Surrogate-model predictions

| Compound | Theory | Work of separation (WoS) [J m⁻²] |
|---|---|---|
| TiSi₂ (010) (Cmcm) on top of YPo (100) | ML-estimated r2SCAN+rVV10 | 1.91 |
| ScRh₃ (111) on top of Mo₃Si (110) | ML-estimated r2SCAN+rVV10 | 4.58 |